Estimated by a model fitted to DFT

compound  theory  remark  work of separation [J/m2]
P4/mmm NbRu(101) on I-42d ZnSnSb2(110)  estimated r2SCAN+rVV10  this method failed a lab check: work of separation  2.36
Cr<sub>3</sub>C(010) [Pnma]/CuAu(110) [P4/mmm] interface  estimated r2SCAN+rVV10  -  4.1